- tetragonal Ag2NaAsS4 [I-4, tetragonal]: an ML model of an optimally tuned hybrid with spin-orbit coupling predicted VBM–CBM gap 2.5 eV
- GaAs/In0.125Ga0.875As0.75Sb0.25 on Al0.5Ga0.5As(001): ML-HSE06+SOC (remark: this method failed a lab check) VBM of GaAs relative to In0.125Ga0.875As0.75Sb0.25 -0.4 eV